Machine-learning estimates, not calculations

With estimated r2SCAN+rVV10, we obtain for cubic PrPt2(110) grown on orthorhombic LaCrO3(001) (remark: this method failed a lab check: work of separation) a W_sep of 2.46 J m⁻². Calculations on monoclinic BiO2(100) grown on cubic LaN(100) with estimated r2SCAN+rVV10 yield a W_sep of 1.32 J m⁻². Calculations on I-4 Zr3Te(110) on R-3m CdCN2(01-12) with estimated r2SCAN+rVV10 (remark: this method failed a lab check: work of separation) yield a W_sep of 2.7 J m⁻². Calculations on cubic Pt(111) grown on trigonal BaMg2Bi2(10-11) with estimated r2SCAN+rVV10 (remark: this method failed a lab check: work of separation) yield a W_sep of 1.87 J m⁻². With estimated r2SCAN+rVV10, we obtain for Im-3m Nb(110) on Pbam Ti9Se2(100) a W_sep of 3.99 J m⁻². With estimated r2SCAN+rVV10, we obtain for cubic Rh(100) grown on hexagonal Pt2Si3(0001) a W_sep of 4.64 J m⁻². Calculations on Pb(111)/SrF2(110) with estimated r2SCAN+rVV10 (remark: this method failed a lab check: a work of adhesion's change between two substrates) yield a W_sep of 0.33 J m⁻². Calculations on P4/nmm SnO(001) on Pnma BaCO3(101) with estimated r2SCAN+rVV10 yield a W_sep of 0.25 J m⁻². With estimated r2SCAN+rVV10, we obtain for cubic HfRu(110) grown on TiO2(100) (P4_2/mnm) (remark: this method failed a lab check: work of separation) a W_sep of 2.12 J m⁻². Calculations on Cmce CoGe2(110) on Pbam Ru5Si3(110) with estimated r2SCAN+rVV10 yield a W_sep of 3.82 J m⁻². Calculations on cubic TbHg(110) grown on cubic CaF2(110) with estimated r2SCAN+rVV10 (remark: this method failed a lab check: work of separation) yield a W_sep of 1.07 J m⁻². Calculations on hexagonal Zr5Al3C(10-11) grown on rhombohedral RbNdS2(10-14) with estimated r2SCAN+rVV10 (remark: this method failed a lab check: work of separation) yield a W_sep of 1.24 J m⁻². Calculations on tetragonal In(001) grown on trigonal ZrSe2(0001) with estimated r2SCAN+rVV10 (remark: this method failed a lab check: work of separation) yield a W_sep of 0.48 J m⁻². With estimated r2SCAN+rVV10, we obtain for cubic Cu(111) grown on cubic ErMg(100) a W_sep of 2.83 J m⁻². With estimated r2SCAN+rVV10, we obtain for Pm-3m AuZn(100) on I-43m Pd16S7(110) a W_sep of 3.12 J m⁻². Calculations on orthorhombic CaTiO3(001) grown on orthorhombic PtO2(100) with estimated r2SCAN+rVV10 yield a W_sep of 2.22 J m⁻². With estimated r2SCAN+rVV10, we obtain for W(110) (Im-3m) grown on rhombohedral RbSmS2(0001) (remark: this method failed a lab check: work of separation) a W_sep of 0.33 J m⁻². Calculations on hexagonal Sr(0001) grown on trigonal SrMg2Sb2(10-11) with estimated r2SCAN+rVV10 (remark: this method failed a lab check: work of separation) yield a W_sep of 0.73 J m⁻². With estimated r2SCAN+rVV10, we obtain for cubic Na(110) grown on rhombohedral Ga2O3(10-11) (remark: this method failed a lab check: work of separation) a W_sep of 1.48 J m⁻². With estimated r2SCAN+rVV10, we obtain for cubic YAg(100) grown on cubic Al(111) a W_sep of 2.47 J m⁻². With estimated r2SCAN+rVV10, we obtain for P63/mmc Ru(0001) on R-3 Mo3Te4(11-20) a W_sep of 2.37 J m⁻². Calculations on Pm-3m SmRh(100) on P42/mnm IrO2(110) with estimated r2SCAN+rVV10 yield a W_sep of 4.73 J m⁻². Calculations on Pnma Co2Si(100) on P212121 BaGeO3(001) with estimated r2SCAN+rVV10 (remark: this method failed a lab check: work of separation) yield a W_sep of 1.31 J m⁻². Calculations on CuZn(110)/Nb2C(01−12) with estimated r2SCAN+rVV10 (remark: this method has passed no lab check, and failed one on pairs that react) yield a W_sep of 3.08 J m⁻². Calculations on cubic ScPd3(100) grown on hexagonal Zn(0001) with estimated r2SCAN+rVV10 yield a W_sep of 3.01 J m⁻². Calculations on cubic YZn(100) grown on cubic V3Sn(100) with estimated r2SCAN+rVV10 yield a W_sep of 3.48 J m⁻². With estimated r2SCAN+rVV10, we obtain for hexagonal ZrNi3(0001) grown on monoclinic MnPS3(001) (remark: this method failed a lab check: work of separation) a W_sep of 1.52 J m⁻². With estimated r2SCAN+rVV10, we obtain for Pt3Sn(111)/Ga-terminated Ti2GaC(0001) (remark: this method has passed no lab check, and failed one on pairs that react) a W_sep of 3.24 J m⁻². With estimated r2SCAN+rVV10, we obtain for TaN(11-20) (P-62m) grown on cubic Ir(110) a W_sep of 3.03 J m⁻². With estimated r2SCAN+rVV10, we obtain for cubic BAs(111)B grown on trigonal AgScSe2(0001) a W_sep of 1.01 J m⁻². Calculations on cubic Ir(110) grown on tetragonal Ni3P(101) with estimated r2SCAN+rVV10 yield a W_sep of 4.35 J m⁻². With estimated r2SCAN+rVV10, we obtain for orthorhombic Ta5B6(010) grown on tetragonal NbPd3(112) a W_sep of 4.79 J m⁻².